* Na4AgHCl2 (P2/m): ML-r2SCAN+rVV10 enthalpy of formation -1.03 eV/atom
* In(101) on B-ended AlB2(10−14) (aluminium diboride structure): ML-r2SCAN+rVV10 (remark: this method failed a lab check) W<sub>sep</sub> 1.42 J/m2